# Output of a DFT surrogate for real and hypothetical materials (not calculations)

Y (space group Fm-3m), dilute Ba solute; ML-r2SCAN meta-GGA; ΔH$_{sol}$ (elemental solute reference): 1.0 eV
Ag (space group Fm-3m), dilute Bi solute; ML-r2SCAN meta-GGA; ΔH$_{sol}$ (elemental solute reference): 0.6 eV
germanium (space group #141), isolated Ga solute atom; ML-r2SCAN meta-GGA; ΔH$_{sol}$ (elemental solute reference): 0.1 eV
lanthanum metal (space group #194), isolated Sr solute atom; ML-r2SCAN meta-GGA; ΔH$_{sol}$ (elemental solute reference): 0.4 eV